crystal	space group	system	method	remark	result
hexagonal Sm(0001)/chalcopyrite ZnSnSb₂(110) interface	-	-	ML-r2SCAN+rVV10 with HSE06 band edges	this method failed a lab check; 4f levels left out	E_c − E_F at the interface 0.20 eV
trigonal BaPtF₆	P3̄1c, trigonal	-	ML-DFT (r2SCAN)	-	optical permittivity ε_opt 2.59
(0 0 1)-oriented orthorhombic TaW₂B₄ surface	Immm, orthorhombic	-	ML-DFT (r2SCAN)	-	work function φ 4.42 eV
Ti2MnNiPbO7	P-1	(110) surface, from the bulk band edges	ML-r2SCAN+U	-	ionization potential (IP) 4.96 eV
trigonal BaLa₂NbTeSe₄	P3̄m1, trigonal	-	ML-r2SCAN+rVV10	-	estimated bandgap 0.05 eV
orthorhombic PdGe₇Fe₈O₃₂	Fmm2, orthorhombic	-	ML-r2SCAN+U	-	estimated bandgap 0.20 eV
fluorite CaF₂	-	substitutional O on the F site	ML-DD-RSH-CAM	further charges may be stable	E(0/-1) - E_VBM 7.10 eV
Dy2Ti3Nb3Si6	Pnma	(001) surface	ML-DFT (r2SCAN)	-	γ_surf 2.05 J/m2
tetragonal LaZnGa₂Al	I4̄m2, tetragonal	-	ML-DFT (r2SCAN)	-	B_0 79 GPa
amorphous SiO₂/HfO₂ interface modified by an oxide layer of 75 at.% In and 25 at.% Nb on a cation basis	-	-	ML-DFT (r2SCAN)	a learned potential made the glass; this method failed a lab check; the HfO2 is largely crystalline	threshold voltage shift -0.121 V
trigonal AgSrSbSe₃	P3m1, trigonal	-	ML-hybrid DFT (HSE06)	-	estimated bandgap 1.10 eV
Ba2GeS4	Ama2	-	ML-hybrid DFT (HSE06)	-	estimated bandgap 3.71 eV
(2 0 1̄)-oriented monoclinic ScPtGe₂As₅ surface	C2/m, monoclinic	-	ML-r2SCAN+rVV10	-	γ_surf 0.78 J/m2
(011̄3)-oriented trigonal CuZr₆P₄ surface	P3̄m1, trigonal	-	ML-DFT (r2SCAN)	-	γ_surf 1.55 J/m2
CaReN3	C2/c	-	ML-DFT (r2SCAN)	-	estimated bandgap 2.27 eV
NaSbO₃–LaSc₀.₇₅Al₀.₂₅O₃ heterointerface, strained to K₀.₅Ag₀.₅TaO₃ (001)	-	-	an ML model of a dielectric-dependent hybrid+SOC	this method failed a lab check	barrier height for electrons going from NaSbO₃ to LaAl₀.₂₅Sc₀.₇₅O₃ 3.89 eV